Calculated results with some random noise added

## monoclinic zirconium dioxide, Cl dopant on an O site neighboring a Nb dopant on a Zr site (Cl_O–Nb_Zr)
approximate HSE06 results
binding energy Eb (Cl_O⁻ + Nb_Zr⁻ → (Cl_O–Nb_Zr)²⁻, isolated defects minus complex): 0.44 eV

## zinc-blende CdTe (F-43m), P on Te's site next to a vacancy of Te
approximate HSE06 results
remark: the host may rearrange around P_Te–v_Te(-1)
binding energy Eb (P_Te⁻ + v_Te⁰ → (P_Te–v_Te)⁻, isolated defects minus complex): -0.11 eV

## C (Fd-3m), Sn on C's site next to a vacancy of C
approximate HSE06 results
binding energy Eb (Sn_C⁰ + v_C²⁺ → (Sn_C–v_C)²⁺, isolated defects minus complex): 8.82 eV

## tetragonal titanium dioxide (P4₂/mnm, No. 136), vacancy-mediated F diffusion on the O sublattice, rutile, 3+ charge state
approximate HSE06 results
remark: The guest and the vacancy have formal charges of one sign, so they may repel, and be kept together only by the definition
ΔEm for 3D migration: 1.77 eV

## monoclinic ordered Hf₀.₅Zr₀.₅O₂ (Pc, No. 7), N dopant on an O site neighboring an Y dopant on a Zr site (N_O–Y_Zr), an ordered alloy
approximate HSE06 results
binding energy Eb (N_O⁻ + Y_Zr⁻ → (N_O–Y_Zr)²⁻, isolated defects minus complex): -0.32 eV

## Al2O3 (C2/m), Ta migration by the interstitial mechanism, θ-phase, charge +2, unpaired electrons: 1
approximate r²SCAN results
E_mig along [0 0 1]: 1.63 eV

## CaF2 (Fm-3m), Al migration by the interstitial mechanism, fluorite-type, charge +1
approximate r²SCAN results
ΔEm for 3D migration: 1.06 eV

## monoclinic hafnia, N dopant on an O site neighboring a Nb dopant on a Hf site (N_O–Nb_Hf)
approximate HSE06 results
transition level ε(3+/0) measured down from the CBM: 4.49 eV

## cassiterite (tin dioxide), Sb dopant on a Sn site neighboring a Zn dopant on a Sn site (Sb_Sn–Zn_Sn)
approximate HSE06 results
transition level ε(+/0) measured from the VBM: 0.49 eV

## diamond cubic silicon (Fd3̄m, No. 227), P substitutional neighboring Ni in an interstitial position (P_Si–Niᵢ)
approximate HSE06 results
binding energy Eb (Fermi energy at the conduction band edge, isolated defects minus complex): 0.16 eV

## hexagonal tungsten disulfide (P6₃/mmc, No. 194), Laᵢ diffusion, bulk 2H, 3+ charge state
approximate r²SCAN results
remark: r2SCAN's barrier changed by -0.44 eV from the smaller supercell to the larger, so it may not be converged in the cell's size
2D migration barrier in the (0 0 1) plane: 2.22 eV

## rhombohedral yttrium oxyfluoride (R3̄m, No. 166), vacancy-mediated Hf diffusion on the Y sublattice, rhombohedral, 2- charge state
approximate r²SCAN results
2D migration barrier in the (0 0 1) plane: 2.69 eV

## wurtzite aluminum nitride (P6₃mc, No. 186), Ga dopant on an Al site neighboring a S dopant on a N site (Ga_Al–S_N)
approximate HSE06 results
transition level ε(+/0) measured from the VBM: 5.37 eV

## α-quartz silica, Ga dopant on a Si site neighboring a Ga dopant on a Si site (Ga_Si–Ga_Si)
approximate HSE06 results
binding energy Eb (Ga_Si⁻ + Ga_Si⁰ → (Ga_Si–Ga_Si)⁻, isolated defects minus complex): 0.93 eV

## zinc-blende gallium arsenide (F4̄3m, No. 216), As on the Ga site neighboring a S dopant on an As site (As_Ga–S_As)
approximate HSE06 results
remark: at or just beyond a band edge in HSE06
transition level ε(+/-) measured down from the CBM: -0.31 eV

## monoclinic IGZO (P2/m, No. 10), Zn on the Ga site neighboring Zn on the Ga site (Zn_Ga–Zn_Ga), an ordered alloy
approximate HSE06 results
binding energy Eb (Zn_Ga⁻ + Zn_Ga⁻ → (Zn_Ga–Zn_Ga)²⁻, isolated defects minus complex): -0.41 eV

## 4H-silicon carbide, O dopant on a C site neighboring an O dopant on a C site (O_C–O_C)
approximate HSE06 results
transition level ε(0/-) measured from the VBM: 2.43 eV

## molybdenite (molybdenum disulphide) (P6₃/mmc, No. 194), C dopant on a S site neighboring a Ti dopant on a Mo site (C_S–Ti_Mo)
approximate HSE06 results
binding energy Eb (neutral pair from neutral constituents, isolated defects minus complex): 0.23 eV

## wurtzite gallium nitride (P6₃mc, No. 186), Ca dopant on a Ga site neighboring a Mn dopant on a Ga site (Ca_Ga–Mn_Ga)
approximate HSE06 results
binding energy Eb (Ca_Ga⁰ + Mn_Ga⁺ → (Ca_Ga–Mn_Ga)⁺, isolated defects minus complex): 0.59 eV

## α-quartz germania (P3₁21, No. 152), missing Ge atom neighboring H in an interstitial position (v_Ge–Hᵢ)
approximate HSE06 results
remark: v_Ge–H_i can rearrange into a lower defect; v_Ge can rearrange into a lower defect
binding energy Eb (Fermi energy at mid-gap, isolated defects minus complex): 2.23 eV

## cubic ordered Si₀.₅Ge₀.₅ (F4̄3m, No. 216), Cuᵢ diffusion, ordered zinc-blende, neutral charge state, unpaired electrons: 1
approximate r²SCAN results
remark: At the lowest form or the saddle a carrier is only weakly bound, and spreads over much of the supercell; The lowest form's or the saddle's largest moves, in the smaller cell and then in HSE06, add up to over 0.8 Å, so HSE06's value is less sure
ΔEm for 3D migration: 0.86 eV

## beta-gallium(III) oxide (C2/m, No. 12), Ca dopant on a Ga site neighboring H in an interstitial position (Ca_Ga–Hᵢ)
approximate HSE06 results
binding energy Eb (Fermi energy at mid-gap, isolated defects minus complex): 1.3 eV

## cubic copper(I) oxide (Pn3̄m, No. 224), Zrᵢ diffusion, cuprite, 2+ charge state
approximate r²SCAN results
remark: r2SCAN's barrier changed by -0.39 eV from the smaller supercell to the larger, so it may not be converged in the cell's size; In r2SCAN another form that isn't compact lies up to 0.2 eV below the one that the barrier counts from; The lowest form's or the saddle's largest moves, in the smaller cell and then in HSE06, add up to over 0.8 Å, so HSE06's value is less sure; At the highest saddle the closed shell isn't the lowest electronic state
ΔEm for 3D migration: 0.97 eV

## cubic zinc selenide (F4̄3m, No. 216), Heᵢ diffusion, zinc-blende, neutral charge state
approximate r²SCAN results
ΔEm for 3D migration: 0.71 eV